# Surrogate-model predictions for known or invented materials (not simulated directly)

- amorphous Bi49Pb34W17 oxide: ML-r²SCAN+rVV10 (remark: a learned potential made the glass) dens. 8.09 g/cm3
- amorphous Ba52S6Zr42: ML-r²SCAN+rVV10 (remark: a learned potential made the glass) dens. 4.71 g/cm3
- a-Sn$_{19.2}$Al$_{13}$B$_{4}$O$_{63.8}$: ML-r²SCAN+rVV10 (remark: a learned potential made the glass) dens. 5.25 g/cm3
- a-GaSbTe (atomic ratio Ga:Sb:Te = 20:31:49): ML-r²SCAN+rVV10 (remark: a learned potential made the glass) dens. 5.67 g/cm3
- a-Si$_{18.8}$Al$_{8.6}$Na$_{5.6}$Hf$_{4.5}$O$_{62.4}$: ML-r²SCAN+rVV10 (remark: a learned potential made the glass) dens. 3.26 g/cm3
- a-TaSiB (atomic ratio Ta:Si:B = 8:9:83): ML-DFT (r2SCAN) (remark: a learned potential made the glass) dens. 6.18 g/cm3
- amorphous NiZrP alloy (atomic ratio Ni:Zr:P = 56:33:11): ML-DFT (r2SCAN) (remark: a learned potential made the glass) dens. 7.62 g/cm3
- a-Nb$_{21.4}$Te$_{5.4}$Zr$_{3}$O$_{70.2}$: ML-r²SCAN+rVV10 (remark: a learned potential made the glass) dens. 4.60 g/cm3
- a-Ti$_{16.3}$Nb$_{8.7}$La$_{8.3}$O$_{66.7}$: ML-r²SCAN+rVV10 (remark: a learned potential made the glass) dens. 4.85 g/cm3
- amorphous FeTaB alloy (atomic ratio Fe:Ta:B = 33:33:34): ML-DFT (r2SCAN) (remark: a learned potential made the glass) dens. 11.36 g/cm3
- a-Ta$_{14.8}$Te$_{12.3}$Si$_{3.7}$O$_{69.1}$: ML-r²SCAN+rVV10 (remark: a learned potential made the glass) dens. 6.10 g/cm3
- amorphous TaNiB alloy (atomic ratio Ta:Ni:B = 45:34:21): ML-DFT (r2SCAN) (remark: a learned potential made the glass) dens. 13.29 g/cm3
- a-Al$_{26.8}$Si$_{7.1}$Ta$_{3.4}$O$_{62.8}$: ML-r²SCAN+rVV10 (remark: a learned potential made the glass) dens. 3.61 g/cm3
- a-Zr$_{18.8}$La$_{9.4}$Al$_{8}$O$_{63.8}$: ML-r²SCAN+rVV10 (remark: a learned potential made the glass) dens. 5.31 g/cm3
- amorphous Ti52Si29Ca19 oxynitride with 50% N: ML-r²SCAN+rVV10 (remark: a learned potential made the glass) dens. 3.53 g/cm3
- a-Nb$_{22.5}$Pb$_{7.7}$Si$_{1.9}$O$_{67.8}$: ML-r²SCAN+rVV10 (remark: a learned potential made the glass) dens. 5.14 g/cm3